Estimates, from a fitted model

For each compound: ML-estimated volume per atom [Å³ per atom]; ML-estimated isotropic shear modulus [GPa]; ML-estimated Knoop hardness [GPa]
trigonal SrIrTeO6 (P312, #149): 14.01 40 6.5
H9C6Se2N2Cl (C2/c): 11.93 5.8 1.35
LaCd4B3O10: 12.29 35 5.6
HgSr5NH3Br2Cl2 (P21/c): 23.1 19 1.86
Tb10Si12SnPt14: 18.01 57 7.5
monoclinic Rb2Tb5FeN6O (P2_1/c, #14): 16.95 45 7.6
AgSbGeI8: 39.2 6.7 0.77
Sc2Mg3Ge3O12 (Ia-3d): 10.92 76 11.5
triclinic SbAsSe4 (P-1, #2): 26.9 12 0.74
Pt24H24BiCl3Se6: 13.03 23 2.43
YbSb2O2: 19.56 28 4.25
Yb2Ag4As3: 20.1 28 2.36
hexagonal Hf0.1Zr0.9B2 (P6/mmm, #191): 10.20 230 20.3
Zn2InNi2Ag2F13: 12.77 28 2.95
Nb2Cd3In2Te4S7: 27.1 16 2.28
Na0.02Li0.98CrGe2O6 (P21/c): 10.88 61 9.7